Machine-learning estimates, not calculations

{"formula": "4H-SiC", "sg": "P63mc", "case": "one Te atom in place of a host C atom as a nearest neighbour of the Li_i defect", "xc": "ML-estimated HSE06", "binding energy (positive if they attract) (Fermi level at the conduction band's bottom) [eV]": 0.85}